Within ML-RPBE, the (100) surface of NbFeP2 [Pnma] is found to have a ΔE_S (RPBE) of -1.4 eV. The (11-20) surface of Fe6Mg [R-3m] was studied in an ML model of the study of adsorption in HSE06+D4 (starting from r2SCAN's structures), where its energy change on hydrogen adsorption using the HSE06 hybrid functional with Grimme's D4 dispersion equals -0.9 eV. a crystalline IrTa gate on amorphous HfO2 was studied in ML-DFT-r2SCAN (remark: a learned potential made the glass; this method failed a lab check), where its effective metal work function equals 4.2 eV. Within ML-r2SCAN+rVV10, a-Ge0.67N0.33 (2.700 g/cc) (remark: a learned potential made the glass) is found to have an energy of formation of 0.0 eV/atom. The (011) surface of BaHfSeS2 [P212121] was studied in ML-DFT-r2SCAN, where its ionization energy equals 5.4 eV. Within ML-DFT-r2SCAN, a neutral C vacancy defect in V6CTe2 [C2/m] (C-rich) is found to have a formation energy E_f of 2.1 eV. V4TeSe7Cl8 [P21/c] was studied in ML-r2SCAN+rVV10, where its directionally averaged lattice thermal conductivity κl at 300 K for a monoisotopic composition (Peierls–Boltzmann equation, r2SCAN) equals 1.3 W m-1 K-1. Within ML-DFT-r2SCAN, a-Si0.86Mg0.14O1.86 (remark: a learned potential made the glass) is found to have a ΔEf of -2.9 eV/atom. Within an ML model of a learned potential, amorphous As65Sc35 oxynitride with 21% N is found to have a mass density (ρ) of 4.1 g/cm3. the Zn(0001)–1L arsenene interface was studied in ML-r2SCAN+rVV10, where its work of adhesion W_adh for rigid separation equals 0.5 J/m^2. Within ML-DFT-r2SCAN, Ruddlesden–Popper SrNd2Al2O7 is found to have an effective mass of electrons of 0.6 m_0. Within ML-r2SCAN with HSE06 band edges, a film of IrSi on Ge(001) (remark: this method failed a lab check) is found to have an Ec − EF at the interface of 0.6 eV. Within ML-DFT-r2SCAN, amorphous Sn70In15Ga15 oxide (remark: a learned potential made the glass) is found to have a static dielectric constant ε0 of 15. Within ML-DFT-HSE06, Al on the Zn site in ordered ZnSn0.5Si0.5N2 [Pmn21] (remark: further charges may be stable) is found to have a (+1/0) thermodynamic transition level above the valence band edge of 2.5 eV. monolayer HfS2 on Ru(11-20) was studied in ML-r2SCAN+rVV10 with HSE06 band edges (remark: this method failed a lab check), where its Ec − EF at the interface equals 0.6 eV. Within ML-r2SCAN+rVV10, tetragonal InGaSb2(112) [zincblende (110)] deposited on half-Heusler NbFeSb(110), lattice match 2 (remark: this method failed a lab check) is found to have a work of separation (WoS) of 2.3 J/m^2. a-Se0.43Sb0.28Te0.16Ge0.13 was studied in ML-r2SCAN+D3 (remark: a learned potential made the glass), where its ΔEf equals -0.1 eV/atom. Sn on the As site in LiBeAsO4 [R3] was studied in ML-r2SCAN with HSE06 band edges (remark: further charges may be stable), where its (0/−1) thermodynamic transition level above the valence band edge equals 2.3 eV. Within ML-r2SCAN+rVV10, Cu2BeSiTe4 [I-42m] (remark: without LO-TO splitting) is found to have a highest optical phonon frequency at Γ of 467 cm^-1. Within ML-r2SCAN+rVV10, the (110) surface of KBi [Fm-3m] is found to have a work function φ of 3.0 eV. Pm-3m Ca3SnO(110) on P2/c Lu2WO6(101), fit 2 was studied in ML-r2SCAN+rVV10 (remark: this method failed a lab check), where its work of separation (WoS) equals 1.3 J/m^2. Within ML-DFT-r2SCAN, Mn4Ga2Pd3Pt3 [P2/m] is found to have a room-temperature resistivity of 23 μΩ·cm. Within ML-DFT-r2SCAN, the (10-10) surface of Nb2SiC [P63/mmc] is found to have a surface energy of 2.0 J/m^2. LiCuIn2Se4 [I-4] was studied in ML-r2SCAN, quasi-harmonic to first order, where its r2SCAN-calculated average linear thermal expansivity at T = 300 K equals 9 ppm/°C. Within ML-DFT-r2SCAN, TiNi4Os3Ru3Rh [C2/m] is found to have a bulk modulus K of 293 GPa. Mn7Pd9 [I4/mmm] was studied in ML-DFT-r2SCAN, where its mean linear CTE at 300 K equals 13 ppm/°C. Within ML-DFT-HSE06, K5LuO4 [C2/m] is found to have a predicted band gap Eg of 3.0 eV. A S vacancy defect in Cu2HfS2Se [C2/m] (in the growth that favours it most) was studied in ML-r2SCAN with HSE06 band edges (remark: further charges may be stable), where its defect formation energy at mid-gap equals 2.7 eV. Within ML-DFT-r2SCAN, LaIr2 on O-terminated diamond(001) is found to have an areal energy density of the interface of -3.0 J/m^2. In0.75Ga0.25P/Al0.1875Ga0.8125As on In0.1875Ga0.8125As(001) was studied in ML-HSE06 with spin–orbit coupling (remark: this method failed a lab check), where its valence band offset ΔEv (positive if lower in Al0.1875Ga0.8125As) equals -0.4 eV. Within ML-r2SCAN+rVV10, Ca(001) on Ta3N5(011) (pseudobrookite structure) (remark: this method failed a lab check) is found to have an interfacial cleavage energy of 1.8 J/m^2. IrNb(VO4)3 [P1] was studied in ML-DFT-HSE06, where its predicted band gap Eg equals 1.4 eV.